Machine-learning estimates, not calculations

Within ML-r2SCAN+rVV10, monoclinic MoO$_{2}$(10-1) on a monoclinic Sr$_{2}$Ru$_{3}$O$_{10}$(100) substrate is found to have an ideal work of separation of 0.56 J/m².

Within ML-r2SCAN+rVV10, Pm-3m RuAl(110) on P63/mmc BN(0001) (remark: this method failed a lab check: work of separation) is found to have an ideal work of separation of 0.46 J/m².

Within ML-r2SCAN+rVV10, orthorhombic KO(110) on a rock-salt KH(110) substrate is found to have an ideal work of separation of 0.43 J/m².

Within ML-r2SCAN+rVV10, fcc Pd(110) on an orthorhombic ScGe(001) substrate is found to have an ideal work of separation of 3.83 J/m².

Within ML-r2SCAN+rVV10, L12 ThRh$_{3}$(100) on a hexagonal Co(10-10) substrate is found to have an ideal work of separation of 4.04 J/m².

Within ML-r2SCAN+rVV10, rhombohedral NaTmS$_{2}$(0001) on a tetragonal BaTiO$_{3}$(100) substrate is found to have an ideal work of separation of 0.91 J/m².

orthorhombic La$_{2}$TiO$_{5}$(001) on a cubic Li$_{2}$Te(111) substrate was studied in ML-r2SCAN+rVV10, where its ideal work of separation equals 1.05 J/m².

Within ML-r2SCAN+rVV10, Im-3m K(111) on R-3m KPrO2(0001) (remark: this method failed a lab check: work of separation) is found to have an ideal work of separation of 0.29 J/m².

Within ML-r2SCAN+rVV10, rock-salt KF(100) on an orthorhombic AlGaN$_{2}$(100) [wurtzite (11-20)] substrate is found to have an ideal work of separation of 1.22 J/m².

rhombohedral MoB$_{2}$(10-14) on an α-Al(100) substrate was studied in ML-r2SCAN+rVV10, where its ideal work of separation equals 2.84 J/m².

Fddd TiSi2(001) on Fm-3m Pd(110) was studied in ML-r2SCAN+rVV10, where its ideal work of separation equals 4.25 J/m².

Within ML-r2SCAN+rVV10, Rh(001) on TiO2(101) (rutile structure) (remark: this method failed a lab check: a work of adhesion's change between two substrates) is found to have an ideal work of separation of 1.85 J/m².

hexagonal NbN(10-12) on a CsCl-type PrHg(110) substrate was studied in ML-r2SCAN+rVV10, where its ideal work of separation equals 3.06 J/m².

Within ML-r2SCAN+rVV10, cubic ZrRh$_{3}$(100) on a bcc Li(100) substrate is found to have an ideal work of separation of 2.92 J/m².

cubic LaB$_{6}$(111) on a fluorite-type NiSi$_{2}$(111) substrate was studied in ML-r2SCAN+rVV10, where its ideal work of separation equals 1.61 J/m².

trigonal IrGe$_{4}$(0001) on a hexagonal Dy(0001) substrate was studied in ML-r2SCAN+rVV10, where its ideal work of separation equals 3.48 J/m².

P63/mcm Y5Si3(0001) on R-3m Bi2Se3(0001) was studied in ML-r2SCAN+rVV10 (remark: this method failed a lab check: work of separation), where its ideal work of separation equals 2.23 J/m².

hexagonal Hf$_{5}$Si$_{3}$(10-10) on a perovskite YScO$_{3}$(100) substrate was studied in ML-r2SCAN+rVV10 (remark: this method failed a lab check: work of separation), where its ideal work of separation equals 2.46 J/m².

cubic YPt$_{3}$(111) on a C40 NbGe$_{2}$(0001) substrate was studied in ML-r2SCAN+rVV10, where its ideal work of separation equals 3.41 J/m².

R-3m CdCl2(0001) on C2/m MgMoO4(110) was studied in ML-r2SCAN+rVV10, where its ideal work of separation equals 0.22 J/m².

orthorhombic CrB(010) on a L12 HfIr$_{3}$(100) substrate was studied in ML-r2SCAN+rVV10, where its ideal work of separation equals 5.52 J/m².

Im-3m Li(100) on Pm-3n V3Sb(100) was studied in ML-r2SCAN+rVV10, where its ideal work of separation equals 1.82 J/m².

Within ML-r2SCAN+rVV10, Pm-3m LuMg(111) on P63/mmc Ru(10-11) is found to have an ideal work of separation of 3.85 J/m².

bcc Na(100) on a hexagonal LiO(10-10) substrate was studied in ML-r2SCAN+rVV10 (remark: this method failed a lab check: work of separation), where its ideal work of separation equals 0.65 J/m².